Estimates, from a fitted model

For each compound: ML-estimated thermal conductivity [W/(cm K)]; ML-estimated Young's modulus [gigapascals]; ML-estimated enthalpy of formation [eV per atom]
K3Ge3Sb2Br21 | 0.0038 14.7 -0.9
RuPb2 (Fddd) | 0.09 78 0.11
SCoSn | 0.042 162 -0.40
B3Ca4ErS10 | 0.014 61 -1.6
Cd2Ge | 0.12 66 0.01
NiTa2S6 (C2/m, No. 12) | 0.08 72 -0.9
SnBaS3 | 0.010 68 -1.4
ordered MgSn0.5Ge0.5As2 (I-4, No. 82) | 0.049 67 -0.35
FeAsH5SiO8 | 0.021 81 -1.6
Er2GeO5 (C2/c, No. 15) | 0.036 144 -3.3
Al1.4Ga0.6O3 | 0.10 338 -3.1
GeS0.49Se0.51 | 0.015 49.5 -0.33
CoFeSb | 0.18 154 -0.09
CaSm2O4 | 0.022 150 -3.6
BaSi3 | 0.09 73 -0.35
Zr0.8Ti0.2CoSb | 0.12 199 -0.76